Estimates, from a fitted model

Columns: ML-estimated surface electron affinity [eV]; ML-estimated Debye temperature [kelvin]; ML-estimated thermal conductivity [W m⁻¹ K⁻¹]
Be3P2 (triberyllium diphosphide): 3.28 751 19.6
GeC (germanium carbide): 3.82 741 536
Cs2NaAs2F9: 1.27 185 0.63
Li0.9Zn0.1Ge1.21Ga0.79N3: 3.10 623 15.0
KDySiS4: 2.39 242 1.39
hexagonal InB3N4 [P63mc]: 2.66 811 14.3
La2Pt2Se7: 4.26 221 1.86
K2ReTe3Br12Cl6: 4.41 126 0.51
Na2Ni2O3: 2.73 421 5.9
SO: 3.61 205 4.33
K6SO6: -0.20 281 1.31
RbSb3Br10: 3.49 122 0.395
CsAg: 1.68 94.6 1.64
RbAg: 1.97 116 13.1
C6H16I2P2Si: 2.12 198 1.80
Cd2O: 4.19 205 13.5